Estimates only: a machine-learned model predicted what each named method would give, and no value below is a calculation or measurement. Some random noise has been added.

Using ML-estimated HSE06, we find that the complex binding energy (neutral pair from neutral constituents, positive if bound) for a complex of H in an interstitial position and an In dopant on a Si site in zinc blende Si0.5Ge0.5 (an ordered alloy) is 1.4 eV.
ML-estimated HSE06 binding energy (positive if they attract) (between neutral defects) for a complex of substitutional sulfur and substitutional platinum in Ge: 1.6 eV.
In ML-estimated HSE06, the pairing energy (neutral defects, energy cost of separating the pair) associated with substitutional O complexed with a Pd interstitial defect in Si is about 2.0 eV.
For the stepwise interstitial binding energy of a single CV defect in diamond cubic Si after capturing interstitial titanium (remark: all defects neutral), ML-estimated HSE06 yields about 4.1 eV.
Property: interstitial trapping energy (energy before capture minus energy after, neutral charge states throughout); system: the molybdenum interstitial added to a vacancy with three Sn on neighbouring lattice sites in diamond cubic Si (Fd-3m); ML-estimated HSE06 value: 2.3 eV.
Estimated binding energy of the added interstitial for the complex formed when one niobium atom in an interstitial position joins the Sn4V cluster in diamond cubic silicon (Fd$\bar{3}$m) (remark: all defects neutral) (ML-estimated HSE06): 1.7 eV.
